Rough figures, taken from calculations and perturbed at random

Crystal & Space group & System & Theory & Remark & Result \\
\hline
monoclinic HfO$_{2}$ & - & $\mathrm{Zr_{Hf}}$–$\mathrm{Cu_{i}}$ & approximate DFT-HSE06 & - & (3+/2+) defect level above the top of the valence band 0.98 eV \\
alpha-Al$_{2}$O$_{3}$ & - & $\mathrm{Mg_{Al}}$–$\mathrm{V_{Al}}$ & approximate DFT-HSE06 & Mg_Al–v_Al can rearrange into a lower defect & (2-/3-) defect level above the top of the valence band 1.84 eV \\
monoclinic ZnGaInO$_{4}$ & P2/m, monoclinic & $\mathrm{Al_{Ga}}$–$\mathrm{F_{i}}$, chemically ordered alloy & approximate DFT-HSE06 & Al_Ga–F_i(+1) can rearrange into a lower defect; Al_Ga–F_i can rearrange into a lower defect & (+/0) defect level above the top of the valence band 0.7 eV \\
monoclinic ZrHfO$_{4}$ & Pc, monoclinic & $\mathrm{La_{Zr}}$–$\mathrm{La_{Zr}}$, chemically ordered alloy & approximate DFT-HSE06 & La_Zr–La_Zr(+1) has rearranged away from the named sites; the host may rearrange around La_Zr–La_Zr(+1); a lower state of La_Zr–La_Zr(+1) may be missing; La_Zr–La_Zr(0) has rearranged away from the named sites; the host may rearrange around La_Zr–La_Zr(0) & (+/0) defect level above the top of the valence band 0.97 eV \\
wurtzite GaN & P63mc & Mg on Ga's site next to interstitial F & approximate DFT-HSE06 & Mg_Ga–F_i can rearrange into a lower defect & (0/-) defect level above the top of the valence band 1.17 eV \\
rhombohedral perovskite AlLaO$_{3}$ & - & $\mathrm{V_{La}}$–$\mathrm{V_{O}}$ & approximate DFT-HSE06 & - & (2-/3-) defect level above the top of the valence band 4.32 eV \\
monoclinic Ga$_{2}$O$_{3}$ & - & $\mathrm{Li_{Ga}}$ center & approximate DFT-HSE06 & - & (0/-) defect level above the top of the valence band 0.96 eV \\
α-quartz SiO$_{2}$ & P3$_{2}$21, trigonal & $\mathrm{Ga_{Si}}$–$\mathrm{Ga_{Si}}$ & approximate DFT-HSE06 & - & (-/2-) defect level above the top of the valence band 3.71 eV \\
rock-salt MgO & - & $\mathrm{Li_{Mg}}$–$\mathrm{N_{O}}$ & approximate DFT-HSE06 & - & (3+/0) defect level above the top of the valence band 1.51 eV \\
rutile SnO$_{2}$ & P4$_{2}$/mnm, tetragonal & $\mathrm{Ga_{Sn}}$ center & approximate DFT-HSE06 & - & (0/-) defect level above the top of the valence band 0.5 eV \\
monoclinic ZrO$_{2}$ & - & $\mathrm{C_{O}}$ center & approximate DFT-HSE06 & the host may rearrange around C_O(+4) & (4+/3+) defect level above the top of the valence band 2.54 eV \\
hexagonal La$_{2}$O$_{3}$ & P$\bar{3}$m1, trigonal & $\mathrm{Al_{La}}$–$\mathrm{V_{O}}$ & approximate DFT-HSE06 & - & (0/-) defect level above the top of the valence band 5 eV \\
wurtzite ZnO & P6$_{3}$mc, hexagonal & $\mathrm{N_{O}}$–$\mathrm{Na_{Zn}}$ & approximate DFT-HSE06 & - & (2+/-) defect level above the top of the valence band 0.95 eV \\
4H-SiC & - & $\mathrm{Ga_{Si}}$–$\mathrm{C_{i}}$ & approximate DFT-HSE06 & - & (0/-) defect level above the top of the valence band 1.39 eV \\
cubic CaF$_{2}$ & Fm$\bar{3}$m, cubic & $\mathrm{O_{F}}$–$\mathrm{V_{F}}$ & approximate DFT-HSE06 & - & (+/0) defect level above the top of the valence band 3.13 eV \\